## Rb2SnCl6 (Fm-3m, No. 225)
ML-r2SCAN and r2SCAN+rVV10 results
static εr: 5.66

## Rb6Gd3Y4AlO15 (P-1, No. 2)
ML-r2SCANh results
static εr: 14.1

## AlBSbTe (C2/c, No. 15)
ML-r2SCAN meta-GGA results
static εr: 11.4

## Fe3(PO4)2 (P2_1/c, No. 14)
ML-r2SCAN+U and HSE06 results
static εr: 7.7

## ordered GaAs0.25P0.75 (P-43m, No. 215)
ML-r2SCANh results
static εr: 11.3

## CaDy2Se4 (I-42d, No. 122)
ML-HSE06 hybrid DFT results
static εr: 20.8

## Ra2CuTeO6 (Cc, No. 9)
ML-r2SCAN meta-GGA results
static εr: 16.0

## Ba2Ga2SiO7 (P2_1, No. 4)
ML-r2SCAN meta-GGA results
static εr: 9.1

## C4H4TiCl4O6 (Pmna, No. 53)
ML-r2SCAN+rVV10 and HSE06 results
static εr: 5.65

## Ga2TeS2 (I4_1md, No. 109)
ML-r2SCANh results
static εr: 8.2

## NaCu2O2 (R32)
ML-r2SCAN+U and HSE06 results
static εr: 8.5

## SrYAgTe3 (Pnma, No. 62)
ML-r2SCAN and r2SCAN+rVV10 results
static εr: 15.0

## K3As(O2)4 (I-42m)
ML-r2SCAN meta-GGA results
static εr: 7.2

## antifluorite Mg2C
ML-r2SCAN meta-GGA results
static εr: 17.5

## GeO (P21/m)
ML-r2SCAN and r2SCAN+rVV10 results
static εr: 12.5

## BaGa4Se7 (Pmn2_1, No. 31)
ML-r2SCAN meta-GGA results
static εr: 13.4

## K3RbMg4H12 (P-1)
ML-r2SCAN meta-GGA results
static εr: 9.2

## ordered Zn2Ge0.125Si0.875O4 (Cm, No. 8)
ML-r2SCAN and HSE06 results
static εr: 7.2

## Ca3Cd2O5 (R-3m, No. 166)
ML-r2SCAN meta-GGA results
static εr: 15.3

## SrZn2Ti2O7 (Imm2)
ML-r2SCAN meta-GGA results
static εr: 23.8

## La4Ti3O12 (P2/m, No. 10)
ML-r2SCAN meta-GGA results
static εr: 56.5

## C8H9N3O3 (P2_1, No. 4)
ML-r2SCAN meta-GGA results
static εr: 4.13

## Gd4Bi2O9 (P21/c)
ML-r2SCAN, with HSE06's ε∞ results
static εr: 18.5

## Sn12TeSe8S3 (P-43n, No. 218)
ML-r2SCAN and r2SCAN+rVV10 results
static εr: 31.5